Estimates for ideal, clean interfaces

With estimated r²SCAN+rVV10, we obtain for the SiGe (110)/CaTiO3 (100) interface an interfacial work of separation of 1.83 J/m^2.
Calculations on the LiPd (0001)/Sr (0001) interface with estimated r²SCAN+rVV10 yield an interfacial work of separation of 2.58 J/m^2.
Calculations on the WSe2 (0001)/LiCoO2 (10-14) interface with estimated r²SCAN+rVV10 yield an interfacial work of separation of 0.52 J/m^2.
With estimated r²SCAN+rVV10, we obtain for the MgAl2C2 (0001)/hexagonal BN (0001) interface an interfacial work of separation of 0.31 J/m^2.
Calculations on the TaNi3 (010)/ZrRu (110) interface with estimated r²SCAN+rVV10 yield an interfacial work of separation of 4.71 J/m^2.
With estimated r²SCAN+rVV10, we obtain for the GaP (110)/Bi2In4S9 (100) interface an interfacial work of separation of 0.7 J/m^2.
Calculations on the YMg (110)/GdTaO4 (001) interface with estimated r²SCAN+rVV10 (remark: this method failed a lab check: work of separation) yield an interfacial work of separation of 1.6 J/m^2.
Calculations on the BaSnO3 (110)/BaZrO3 (110) interface with estimated r²SCAN+rVV10 yield an interfacial work of separation of 3.28 J/m^2.
Calculations on the Ag (110)/KYS2 (10-14) interface with estimated r²SCAN+rVV10 (remark: this method failed a lab check: work of separation) yield an interfacial work of separation of 0.87 J/m^2.
Calculations on the LiBr (110)/ZnSe (110) interface with estimated r²SCAN+rVV10 yield an interfacial work of separation of 0.66 J/m^2.
Calculations on P6/mmm LaCu2(10-10) on F-43m AlSb(111)B with estimated r²SCAN+rVV10 (remark: this method failed a lab check: work of separation) yield an interfacial work of separation of 1.97 J/m^2.
Calculations on Pm-3m VTc(110) on P63/mmc Pt2Si3(0001) with estimated r²SCAN+rVV10 yield an interfacial work of separation of 3.96 J/m^2.
Calculations on the GaS (0001)/Ag2BaGeS4 (110) interface with estimated r²SCAN+rVV10 yield an interfacial work of separation of 0.35 J/m^2.
Calculations on the Ti2AlN (0001)/Pt2B (0001) interface with estimated r²SCAN+rVV10 yield an interfacial work of separation of 6.25 J/m^2.
With estimated r²SCAN+rVV10, we obtain for the CaF2 (111)/GdNbO4 (22-1) interface an interfacial work of separation of 1.23 J/m^2.
Calculations on the Pt2Ge (10-10)/IrO2 (101) interface with estimated r²SCAN+rVV10 yield an interfacial work of separation of 2.14 J/m^2.
Calculations on the TiSi2 (001) [Fddd]/Na2S (111) interface with estimated r²SCAN+rVV10 (remark: this method failed a lab check: work of separation) yield an interfacial work of separation of 0.85 J/m^2.
Calculations on Pm-3m TbZn(100) on P4/nmm CaHBr(001) with estimated r²SCAN+rVV10 (remark: this method failed a lab check: work of separation) yield an interfacial work of separation of 0.5 J/m^2.
Calculations on the Zr3Si (100)/PdCu3 (110) interface with estimated r²SCAN+rVV10 yield an interfacial work of separation of 4.05 J/m^2.
With estimated r²SCAN+rVV10, we obtain for Pm-3m NbRh3(100) on I41/amd YSi2(001) an interfacial work of separation of 5.96 J/m^2.
With estimated r²SCAN+rVV10, we obtain for the LuPd (110)/TiSb2 (110) interface an interfacial work of separation of 2.22 J/m^2.
Calculations on the SnSe2 (0001)/rhombohedral GeTe (11-20) interface with estimated r²SCAN+rVV10 yield an interfacial work of separation of 0.32 J/m^2.
Calculations on the Al (110)/AlB2 (10-12) interface with estimated r²SCAN+rVV10 yield an interfacial work of separation of 1.9 J/m^2.
With estimated r²SCAN+rVV10, we obtain for Pm-3m Ti3AlN(110) on P6/mmm BaAg5(0001) an interfacial work of separation of 2.61 J/m^2.